Estimates, from a fitted model

# ML-estimated Debye temperature [K]; ML-estimated melting point T_m [K]; ML-estimated formation energy [eV/atom]; ML-estimated thermal conductivity [W/(m K)]; ML-estimated shear modulus [GPa]
Ni4Sb1.51Sn10.49 [Im-3], 244, 900, -0.20, 33.7, 37.5
BaNd2Se4, 219, 1800, -2.24, 1.19, 27.7
NaSi3, 442, 940, -0.02, 6.6, 27.0
BaPPd, 240, 1500, -1.08, 11.7, 30.5
LuO2Pd5 [No. 139], 264, 1700, -1.11, 23.7, 52
HgAg2Br4, 92.3, 550, -0.56, 0.318, 5.3
RbOs2Sb2, 179, 1500, -0.07, 7.6, 24.8
Sn7W3, 263, 1400, 0.08, 8.0, 57
NiO1.5Se0.5, 453, 1500, -1.05, 4.80, 60
Mo0.6636W0.2844Al0.954Si1.098, 526, 1900, -0.40, 9.5, 119
Rh3Sb2S2, 277, 1300, -0.53, 4.33, 48.4
Rh3C, 381, 1600, -0.01, 22.1, 94
Ag1.7Cu0.3ZnGeSe4, 207, 1100, -0.39, 0.64, 18.3
Fe7Rh3 [No. 217], 368, 1600, -0.10, 36.6, 65
Si2Ni3Te6, 184, 970, -0.27, 5.7, 19.1
Sr8Ga7.8Si38.2, 418, 1100, -0.21, 10.3, 44.8
Ca4.75Sr0.25P3O12F, 548, 1900, -3.35, 1.90, 44.3
LaCu0.4Te1.2S0.8, 239, 1600, -1.63, 1.37, 28.4
Zr6Al6.54Pd0.46, 411, 1900, -0.58, 16.5, 66
YGa12Te4, 224, 810, -0.36, 8.0, 24.6
Mg2Al2Cu3, 412, 1100, -0.19, 85, 48.4
LuPtCu4, 272, 1500, -0.38, 33.2, 52
YbBr [No. 221], 170, 1300, -1.81, 1.68, 18.2
Zr1.12Ir0.98Ge0.846Si0.054, 322, 2200, -0.97, 6.1, 96
YbZr3B, 275, 1600, -0.36, 11.8, 49.3
La3Ni20As6, 325, 1500, -0.47, 11.9, 54
Hf2.2Ni2Sn0.8 [No. 136], 309, 1800, -0.58, 12.0, 72
LaAuS3, 227, 1300, -1.26, 1.24, 23.7
Ni0.2Rh0.8, 455, 1800, 0.02, 85, 125
ScNi4O4, 463, 1600, -1.64, 7.7, 64
CrPt5Ga4, 262, 1400, -0.55, 14.4, 64
V0.9Tm0.1Ge, 505, 1700, -0.40, 4.08, 99